Machine-learning estimates, not calculations

| crystal | space group | system | theory | result |
|---|---|---|---|---|
| alpha-Al2O3 | R-3c | Si-Fe pair (SiAl–FeAl) | ML-predicted HSE06 | binding energy of the complex for Fe(Al)^1+ + Si(Al)^1+ → (Fe(Al)–Si(Al))^2+ (> 0 is attractive) -0.32 eV |
| 4H-SiC | P63mc | Mo on Si's site next to interstitial N | ML-predicted HSE06 | binding energy of the complex for Mo(Si)^1+ + N(i)^0 → (Mo(Si)–N(i))^1+ (> 0 is attractive) 1.38 eV |
| monoclinic HfO2 | P21/c | Mg on Hf's site next to interstitial Fe | ML-HSE06 | binding energy of the complex for neutral pair from neutral constituents (> 0 is attractive) 5.26 eV |